Estimated by a model fitted to DFT

[ML-predicted r2SCAN] SiC (F-43m), interstitial O diffusion, 3C, charge -2: kinetic barrier to long-range diffusion = 2.89 eV
[surrogate r2SCAN] MoS2, Sr interstitial carrying total charge +2, bulk 2H: kinetic barrier to long-range diffusion = 1.47 eV
[ML-estimated HSE] AlAs (F-43m), vanadium migration by the interstitial mechanism, zinc-blende, charge +2: migration barrier = 1.69 eV
[estimated r2SCAN] silicon, Cr interstitial in charge state +1: migration energy = 0.75 eV
[ML-predicted r2SCAN] In2O3 (Ia-3), Si migration by the interstitial mechanism, bixbyite, charge +2: energy barrier for diffusion (excluding formation) = 1.6 eV
[ML-HSE06] Al2O3, Mn_int, q = +1, θ-phase: migration barrier = 0.31 eV
[ML-estimated r2SCAN] TiO2 (I41/amd), F migration by the interstitial mechanism, anatase, charge +1: rate-limiting migration barrier = 1.64 eV
[ML-HSE06] SnO2 (P42/mnm), iron migration by the interstitial mechanism, rutile, charge +3: rate-limiting migration barrier = 0.55 eV
[estimated HSE06] ZnTe (F-43m), Ge_Zn–V_Zn pair carrying total charge 0, zinc-blende: migration enthalpy = 1.77 eV
[surrogate r2SCAN] TaC (Fm-3m), vacancy-mediated Au diffusion, rock-salt, on C's site, paired with a vacancy of C: kinetic barrier to long-range diffusion = 4.02 eV
[surrogate r2SCAN] ZnSe (F-43m), W migration by the vacancy mechanism, zinc-blende, on Zn's site, paired with a vacancy of Zn, charge 0: migration energy = 1.88 eV
[surrogate r2SCAN] ZnO (P63mc), interstitial Ti with charge +2, wurtzite: kinetic barrier to long-range diffusion = 1.13 eV
[ML-HSE06] ZrO2 (P42/nmc), interstitial La [+3], tetragonal: long-range migration barrier = 2.35 eV
[ML-estimated HSE06] Si3N4, S atom at an interstitial site [+1], β-phase: long-range migration barrier = 0.72 eV
[ML-estimated r2SCAN] LaAlO3 (R-3c), +2 state of the Fe interstitial, rhombohedral: activation energy for migration = 1.85 eV
[estimated r2SCAN] tetragonal SrTiO3, interstitial Ta [+2]: migration barrier = 2.03 eV
[ML-r2SCAN] germanium, Ag_Ge + V_Ge complex in the 0 charge state: migration barrier = 0.93 eV
[estimated HSE06] Cu2O (Pn-3m), interstitial Ru [+1], cuprite: long-range migration barrier = 0.7 eV
[estimated r2SCAN] zinc-blende ZnS, Ta atom at an interstitial site, q = +2: activation energy for migration = 1.22 eV
[ML-predicted r2SCAN] C54 TiSi2, vacancy-assisted Al on Si sites (with V_Si): migration energy = 1.06 eV
[ML-r2SCAN] HfSiO4 (I41/amd), Sb migration by the interstitial mechanism, zircon-type, charge +1: kinetic barrier to long-range diffusion = 0.6 eV
[surrogate r2SCAN] Sc2O3, Re(Sc) diffusing via V(Sc), q = -4, bixbyite: long-range migration barrier = 2.84 eV
[ML-predicted HSE06] BN, I_int [-1], zinc-blende: energy barrier for diffusion (excluding formation) = 2.55 eV
[surrogate r2SCAN] Ta (Im-3m), I hopping via vacancies, bcc, on Ta's site, paired with a vacancy of Ta: kinetic barrier to long-range diffusion = 1.17 eV